Machine-learning estimates, not calculations

## hexagonal boron nitride, pair made of tungsten replacing boron and a manganese interstitial (W_{B}–Mnᵢ)
ML-predicted HSE results
pairing energy ((W_{B}–Mnᵢ)• from W_{B}× + Mnᵢ•, energy released on pairing): 1.96 eV

## wurtzite AlN in P63mc, Ni on Al's site next to interstitial H
estimated HSE results
pairing energy (Fermi level at the valence band maximum, energy released on pairing): 0.05 eV